Estimates, from a fitted model

For each compound: ML-estimated electron affinity [electron volts]; ML-estimated volume per atom [Å³]; ML-estimated bulk modulus [GPa]; ML-estimated static dielectric constant ε_s
Zn2O3 = 3.5 10.7 154 9.9
CuAsS₂ = 3.8 19.1 51 18.0
Sr₂EuO₃ = 1.6 17.0 95 17.6
LiCdAs = 3.6 20 52 17.2
OBr₂ = 4.6 25 11.0 5.7
Ti₀.₀₅₁Zr₀.₉₆₉O₂ = 3.0 11.4 180 26.0
InH₅CN₂Cl₃ [Amm2, #38] = 3.4 14.8 13.2 5.9
K₂GeSb₁₀Te₂S₁₆ = 4.1 27 25.3 46.1